Ni6Cu5Al [Immm] by ML-r2SCAN → ωp 4.98 eV
Ga₃Co₄Ti₂ [P-3m1] by ML-r2SCAN → ωp 2.41 eV